Values estimated by a neural network (not calculations):

According to ML-r2SCAN+rVV10, Bi2O2Te(101) (I4/mmm) deposited on BiGaO3(100) (Pcca), coincidence cell 2 has an interface dipole barrier of -0.1 eV.